# Approximate values from a learned model for known or invented materials

At the ML-DFT (r2SCAN) level, tetragonal SrAl3Ge [I4mm] shows an orientation-averaged linear expansion coefficient α(300 K) of 16.9 ×10⁻⁶ K⁻¹.
At the ML-r2SCAN+rVV10 level, SrGa9Sb2Se16 [R-3m] shows a predicted bandgap energy of 0.00 eV.
At the ML-DFT (r2SCAN) level, Hf2Ge [I4/mcm] shows an orientation-averaged linear expansion coefficient α(300 K) of 7.6 ×10⁻⁶ K⁻¹.
At the ML-DFT (r2SCAN) level, a (01-11) slab of trigonal Zr9O2C4 [P-3c1] shows a vacuum work function of 3.11 eV.
At the ML-r2SCAN+rVV10 level, monoclinic UN2Cl2·3H2O [P21/c] shows a hole eff. mass of 10.2 mₑ.
At the ML-r2SCAN with HSE06 band edges level, V(Bi) in monoclinic Bi3In5S12 [C2/m] (Δμ at the growth limit of lowest defect ΔH_f) (remark: further charges may be stable) shows a ΔH_f (E_F = E_VBM + E_g/2) of 0.95 eV.
According to ML-DFT-PBEsol, rhombohedral Ti19N20 [R-3] has an electron-phonon resistivity at 300 K of 30.7 μΩ-cm.
At the ML-r2SCAN+rVV10 with HSE06 band edges level, Ta2B(001) on MgTe(10-10) (remark: this method failed a lab check) shows a Schottky barrier to the conduction band of 1.29 eV.
According to ML-DFT (r2SCAN), tetragonal Cu2AlBS4 [I-4] has an ε_∞ (r2SCAN) of 6.83.
At the ML-r2SCAN with HSE06 band edges level, Sr on Al's site in SrAl2P2 [P63/mmc] (remark: further charges may be stable) shows a trap level E_t − E_v (+/0) of 0.03 eV.
At the ML-r2SCAN+rVV10 level, the tetragonal YSi2(001)/PbZrO3(100) interface (remark: this method failed a lab check) shows a separation work of 0.81 J m-2.
According to ML-r2SCAN+rVV10, Na2Co2USe6 [C2/m] has a formation energy from the elements of -0.93 eV/atom.
According to ML-r2SCAN+rVV10, glassy TiO2-ZrO2-La2O3 (43.6 mol% ZrO2 and 6.4 mol% La2O3, balance TiO2) (remark: a learned potential made the glass) has a mass per unit volume of 4.95 g/cm^3.
According to ML-DFT (r2SCAN), a (110) slab of tetragonal FrAgF2 [P4/mmm] has an ionization potential (IP) of 4.34 eV.
According to ML-r2SCAN+rVV10 with HSE06 band edges, monolayer BiOBr on Cd(10-10) (remark: this method failed a lab check) has a Schottky barrier to the conduction band of -0.39 eV.
According to ML-DFT (r2SCAN), tetragonal UPt2AuSO7 [P4/mmm] has a formation energy from the elements of -1.34 eV/atom.
According to ML-DFT (r2SCAN), MnZn2Cr2Ge2N3 [Pm] has a predicted bandgap energy of 0.00 eV.
According to ML-r2SCAN+rVV10 with HSE06 band edges, rutile-type TiO2(110) covered by Pd(001) has a Schottky barrier to the conduction band of 0.67 eV.
According to ML-r2SCAN+rVV10, triclinic Sc5Ga3GeTe4S9 [P-1] (at T = 300 K) has a κ_L (isotopically pure) of 1.85 W/(m K).
According to ML-PBE0, CaTiO3 [Pnma] has a formation energy from the elements of -3.33 eV/atom.
At the ML-DFT (r2SCAN) level, a (001) slab of triclinic Ca4TiN4 [P-1] shows a surface energy per unit area of 1.14 J m-2.
At the ML-r2SCAN+rVV10 level, B and Sb on each other's sites in Sb2BPo2 [C2/m] (charge: 0) shows a defect formation energy E_form of a closely spaced antisite pair of 2.94 eV.
According to ML-DFT (r2SCAN), tetragonal rubidium tetracyanoborate [I41/a] (remark: without LO-TO splitting) has a highest Γ-point phonon frequency of 2270 cm⁻¹.
According to ML-DFT (r2SCAN), the (001) surface of Cr2Te [P4/nmm] has a vacuum work function of 4.17 eV.
At the ML-DFT (r2SCAN) level, SiO2/HfO2 (amorphous, oxide dipole layer with P/W = 75/25) (remark: a learned potential made the glass; this method failed a lab check; the HfO2 is largely crystalline) shows a ΔV_th of -0.462 V.
According to ML-r2SCAN+rVV10 with HSE06 band edges, PdSe2(001) on a NaBiO3(0001) substrate has a valence band offset of PdSe2 with respect to NaBiO3 of 2.16 eV.
According to ML-r2SCAN+rVV10 with HSE06 band edges, Ta2AlC(0001) on NiSi3P4(100) (remark: this method failed a lab check) has a Schottky barrier to the conduction band of 0.55 eV.
At the ML-r2SCAN+U+rVV10 level, cubic Zr3H3CoNaO6 [P213] (remark: without LO-TO splitting) shows a highest Γ-point phonon frequency of 1953 cm⁻¹.
According to ML-HSE06 + spin-orbit coupling, the Zn0.6875Cd0.3125Se/Zn0.5625Cd0.4375Se0.75Te0.25 heterojunction on a (110) GaAs substrate (remark: this method failed a lab check) has a valence band offset of Zn0.6875Cd0.3125Se with respect to Zn0.5625Cd0.4375Se0.75Te0.25 of -0.50 eV.
According to ML-r2SCAN+rVV10, amorphous Ta63Zr37 oxide (remark: a learned potential made the glass) has a mass per unit volume of 7.00 g/cm^3.
At the ML-DFT (r2SCAN) level, amorphous Si71Ti21Ba8 oxynitride with 36% N (remark: a learned potential made the glass) shows a static k value of 9.4.
According to ML-DFT (r2SCAN), BaMgUMn2O9 [Pc] has an electron band mass of 8.2 mₑ.